1. orthorhombic AlGe2Ti (Pbam): ML-r²SCAN average sound speed v_avg 3.86 km/s
2. monoclinic InPt3S12Tl2 (P2): ML-r²SCAN+rVV10 estimated minimum direct band gap 0.49 eV
3. As(0001) (R-3m)/B13C2(01-12) (R-3m) interface: ML-r²SCAN+rVV10 ΔΦ (As relative to B13C2) -0.61 eV
4. hexagonal AlBiC2Ti4 (P-6m2): ML-r²SCAN imaginary part of the dielectric constant due to interband transitions at 0.5 eV 51
5. cubic Al5In5Pb5Sn5Zn4 (Fm-3m): ML-r²SCAN minimum principal-axis bare plasma energy ħω_p,min 4.35 eV
6. NaPaN2 (R-3m): ML-r²SCAN electron effective mass in the ab plane 3.4 m₀
7. BaCuScTe3 (Cmcm): ML-r²SCAN stiffness coefficient c11 88 GPa
8. orthorhombic rubidium thiocyanate (RbSCN) (Pnma): ML-r²SCAN+rVV10 crystallographic density D_x 2.62 g/cm³
9. hexagonal Bi8S21Sc32Se3 (P-6m2): ML-r²SCAN+rVV10 imaginary part of the dielectric constant due to interband transitions at 0.75 eV 32.0
10. monoclinic AgMoO8TeV (C2): ML-r²SCAN shifted to the HSE06 gap refractive index n (λ = 589 nm) 2.36
11. orthorhombic Ga8Ge3Y3 (Immm): ML-r²SCAN mean imaginary dielectric constant ε₂ due to interband transitions at wavelengths of 800 to 2500 nm 63.5
12. LaCoGeSi (P21/m): ML-r²SCAN worst-axis ρ_0λ 36.9 ×10⁻¹⁶ Ω m²
13. BaSnGe2O6 (Cmcm): ML-r²SCAN ω_LO,max 917 1/cm
14. triclinic Ca2HNaO9Si3 (P-1): ML-r²SCAN universal anisotropy factor A_U 0.50
15. LaZr6Ag2 (P4/mmm): ML-r²SCAN optical reflectivity R at 550 nm 61.5 %
16. rhombohedral C2CoTa (R-3m): ML-r²SCAN (remark: probably metallic, and in good metals electrons carry most of the heat) κ_L,min 1.81 W m⁻¹ K⁻¹